A fitted model's guesses for materials that may not exist (not simulated directly).

C20H15NO [P-1] was studied in ML-r2SCAN+rVV10, where its ΔHf equals -0.02 eV per atom.